According to ML-r2SCAN+rVV10, AlZn8Mg7OF31 (Cm) has an estimated bandgap of 3.8 eV.